ML estimates for real and hypothetical materials (not simulated directly).

melt-quenched amorphous Si$_{17.1}$Na$_{15.8}$La$_{6.1}$Ca$_{4.8}$O$_{56.1}$
functional: ML-r²SCAN+rVV10
remark: a learned potential made the glass
formation energy: -2.98 eV/atom

ordered Mg$_{0.5}$Hg$_{0.5}$Se (space group Cm), aluminum substituting for magnesium (AlMg)
functional: ML-HSE06
remark: further charges may be stable
transition level above valence band (+1/0): 1.45 eV

Fe2CO4 (space group C2/m)
functional: ML-r²SCAN+U
shear modulus: 39.6 GPa

ordered Zn$_{2.25}$Hg$_{0.75}$I$_2$(112) (space group I$\bar{4}$m2)
functional: ML-r2SCAN
ionization energy: 5.30 eV